Estimated by a model fitted to DFT

* monoclinic HfO2 in P21/c, substitutional Y on the Hf site directly beside substitutional As on the O site: estimated HSE06 binding energy of the neutral pair 2.42 eV
* 3C-SiC, O_C-N_i complex: estimated HSE06 reaction energy gain for O_C(+2) + N_i(-1) → O_C–N_i(+1) 2.8 eV
* α-Al2O3, Be at a site normally held by Al and a vacant O site side by side: ML-predicted HSE06 binding energy (positive if they attract) (Be_Al(-1) + v_O(+2) → Be_Al–v_O(+1)) 2.01 eV
* Si, N interstitial adjacent to the vanadium interstitial: ML-estimated hybrid DFT (HSE06) complex binding energy ((N_i–vanadium_i)× from N_i′ + vanadium_i•, isolated defects minus complex) 2.29 eV